In place of calculations or measurements, all entries below give a machine-learned model's estimate of what the named method would yield. Some random noise has been added.

For a system consisting of an overlayer of Sb(0001) on TaN-ended TaN(11-21) (ε-TaN structure) with 2.00 ML of hydrogen at the buried interface (remark: not checked against measurements), the surrogate r2SCAN film-substrate work of separation (including relaxation, with the impurity remaining on the surface where it is more stable) is 0.0 J m⁻².
Surrogate HSE06 predicts the full dissociation energy (cost of separating the cluster into a vacancy and individual dopants, all neutral) for the dopant-decorated vacancy Sb2GaV in silicon to be 4.3 eV.
We report the surrogate HSE06 association energy (neutral defects, positive means attraction) for a pair made of a chromium-on-germanium substitution and a scandium-on-silicon substitution in zinc-blende Si₀.₅Ge₀.₅ (atomically ordered alloy) as 1.6 eV.
The surrogate HSE06 value of the binding energy Eb for neutral pair from neutral constituents (energy cost of separating the pair) for the Zn-H pair (Zn_i–H_i) in zinc-blende SiGe (atomically ordered alloy) is about 1.7 eV.
Result for the ruthenium interstitial at the boundary between Si(100) and a film of Sc0.9Al0.1O1.5 (remark: an idealized interface; a learned potential made the glass), surrogate r2SCAN level, interface segregation energy (lowest-energy interface site minus semiconductor bulk site): -0.52 eV.
Checked the surrogate HSE06 Eb (neutral defects, positive = bound) for the P-B pair (P(W)–B(i)) in tungstenite (WS2) (P6_3/mmc, No. 194) and got about 4.5 eV.
The entry for the W_i defect located at the Si(111)/CuGa2 boundary (remark: an idealized interface) records the surrogate r2SCAN best-site segregation energy (interface minus semiconductor interior) as -1.61 eV.
System: B-ended NbB2(0001) (aluminium diboride type) covered first with sulfur at a dose of 6.0e14 cm^-2 and then with Au(111) (remark: not checked against measurements); functional: surrogate r2SCAN; work of separation after relaxation: about 0.10 J m⁻².
The surrogate HSE06 prediction for the binding energy (positive if they attract) (between neutral defects) of the complex formed by Se-site Si and Se-site Bi in cubic zinc selenide is 0.9 eV.
We report the surrogate HSE06 binding energy (positive if they attract) (between neutral defects) for the Ge–Cl complex (Ge_Si–Cl_Si) in silicon as 0.4 eV.
Modelling interstitial Au next to Pt at a substitutional site (Au_i–Pt_Ge) in diamond-cubic Ge with surrogate HSE06, one finds that the binding energy (positive if they attract) (between neutral defects) is about 1.18 eV.
Result for a defect pair of Cl on a lattice site and Mn on a lattice site in diamond-cubic Ge (Fd-3m, No. 227), surrogate HSE06 level, pair binding energy for neutral pair from neutral constituents (positive = bound): 1.4 eV.
Within surrogate r2SCAN, the bulk-to-interface transfer energy (dopant energy at the best interface site minus that in the semiconductor) for substitutional silicon on the Ge site in the interfacial region of GdSi/Ge(100) (remark: an idealized interface) comes to 0.0 eV.
For a complex of one oxygen atom in place of a host S atom and the tungsten adatom at nearest-neighbour separation in MoS2 monolayer, the surrogate HSE06 association energy (energy released on pairing, with all species neutral) is 0.9 eV.
For reference, the surrogate HSE06 E<sub>b</sub> for neutral defects (isolated defects minus complex) for the (Hf<sub>Ge</sub> + N<sub>Ge</sub>) complex in α-Ge is 3.1 eV.
The surrogate r2SCAN result for the segregation energy (best interface site versus semiconductor bulk, negative values favour pile-up) of an interstitial manganese atom at the plane of contact between NiSi2 and Si(110) (remark: an idealized interface) is about -1.7 eV.
The surrogate r2SCAN functional places the relaxed work of separation for Cr(110) in contact with Ti-ended Ti5Si3(0001) (Mn5Si3 type) across an interface containing phosphorus at a dose of 3.5e14 cm^-2 (remark: not checked against measurements) at about 3.22 J m⁻².
Going by surrogate r2SCAN+rVV10, the impurity-modified work of separation for GaN(11-20) (wurtzite type) coated with La(001), with carbon at an areal density of 7.9 nm^-2 at the boundary (remark: this method failed its lab check) should be 1.6 J m⁻².
